Calculated results with some random noise added

approximate HSE06 run on monoclinic ZrO2 in P21/c, Cl_O-V_O pair finished: transition level below conduction band (0/-1) = 0.1 eV
approximate HSE06 run on ferroelectric orthorhombic HfO2, Mg_Hf-Ta_Hf complex (remark: the host may rearrange around Mg_Hf–Ta_Hf(+1)) finished: distance of the +1/-1 level below the conduction band = 4.58 eV
approximate HSE06 run on alpha-quartz SiO2 in P3221, nearest-neighbor pair of an O interstitial and C on the Si site (remark: the host may rearrange around C_Si–O_i(+2)) finished: +2/+1 level below the conduction band minimum = 6.92 eV